## CaGeSiO5 in C2/c, B on Ge's site
ML-HSE06 results
remark: further charges may be stable
trap level Et − Ev (0/−): 1.39 eV

## monoclinic scandium gallium nitride (ScGa3N4) in No. 8, Mg-for-Ga substitution
ML-HSE06 results
remark: further charges may be stable
trap level Et − Ev (0/−): 0.44 eV

## lacroixite (NaAl(PO4)F), native F interstitial
ML-HSE06 results
remark: further charges may be stable
trap level Et − Ev (0/−): 2.40 eV

## monoclinic AgAlSeS in No. 9, Ag vacancy
ML-r2SCAN+rVV10 with HSE06 band edges results
remark: further charges may be stable
trap level Et − Ev (0/−): 0.26 eV

## cubic Ge(SeO3)2 in No. 205, H-for-O substitution
ML-HSE06 results
remark: further charges may be stable
trap level Et − Ev (0/−): 4.15 eV

## TiZn8Si7Ge8O40 in P1, Zn vacancy
ML-r2SCAN with HSE06 band edges results
remark: further charges may be stable
trap level Et − Ev (0/−): 1.54 eV

## tetragonal magnesium arsenide (MgAs4) in No. 92, Nb-for-As substitution
ML-HSE06 results
remark: further charges may be stable
trap level Et − Ev (0/−): 1.12 eV

## tetragonal mercury beryllium telluride (HgBeTe2) in No. 122, Hg-on-Te antisite
ML-DD-RSH-CAM results
remark: further charges may be stable
trap level Et − Ev (0/−): 1.44 eV